{"formula": "indium phosphide/Hg0.1875Zn0.8125Se0.875Te0.125 heterojunction, (001) orientation, at the in-plane lattice constant of GaAs", "xc": "ML-HSE06 + spin-orbit coupling", "remark": "this method failed a lab check", "valence-band offset (InP minus Hg0.1875Zn0.8125Se0.875Te0.125) [eV]": 0.1}
{"formula": "Ga0.75Al0.25As/Al0.5In0.5P heterojunction, (001) orientation, at the in-plane lattice constant of GaAs", "xc": "ML-HSE06 + spin-orbit coupling", "remark": "this method failed a lab check", "valence-band offset (Al0.25Ga0.75As minus In0.5Al0.5P) [eV]": 0.6}
{"formula": "Sn0.0625Ge0.9375/Ga0.75In0.25P heterojunction, (110) orientation, at the in-plane lattice constant of GaAs", "xc": "ML-HSE06 + spin-orbit coupling", "remark": "this method failed a lab check", "valence-band offset (Ge0.9375Sn0.0625 minus In0.25Ga0.75P) [eV]": 1.1}
{"formula": "MgSe0.75Te0.25/InAs0.0625P0.625Sb0.3125 on GaSb(110)", "xc": "ML-HSE06 + spin-orbit coupling", "remark": "this method failed a lab check", "valence-band offset (MgSe0.75Te0.25 minus InAs0.0625P0.625Sb0.3125) [eV]": -1.4}
{"formula": "Zn0.125Mg0.875S0.875Se0.125/GaP0.1875As0.8125 heterojunction, (001) orientation, at the in-plane lattice constant of Si", "xc": "ML-HSE06 + spin-orbit coupling", "remark": "this method failed a lab check", "valence-band offset (Zn0.125Mg0.875S0.875Se0.125 minus GaAs0.8125P0.1875) [eV]": -2.2}
{"formula": "GaSb0.5625As0.4375/Al0.875Ga0.125As0.0625Sb0.9375 heterojunction, (001) orientation, at the in-plane lattice constant of GaSb", "xc": "ML-HSE06 + spin-orbit coupling", "remark": "this method failed a lab check", "valence-band offset (GaAs0.4375Sb0.5625 minus Al0.875Ga0.125As0.0625Sb0.9375) [eV]": 0.3}
{"formula": "Ga0.5In0.5As/Ga0.25In0.75As heterojunction, (110) orientation, at the in-plane lattice constant of In0.375Al0.625As", "xc": "ML-HSE06 + spin-orbit coupling", "remark": "this method failed a lab check", "valence-band offset (In0.5Ga0.5As minus In0.75Ga0.25As) [eV]": -0.1}
{"formula": "Ga0.5Al0.5As/AlP0.8125As0.1875 heterojunction, (001) orientation, at the in-plane lattice constant of GaAs", "xc": "ML-HSE06 + spin-orbit coupling", "remark": "this method failed a lab check", "valence-band offset (Al0.5Ga0.5As minus AlAs0.1875P0.8125) [eV]": 0.6}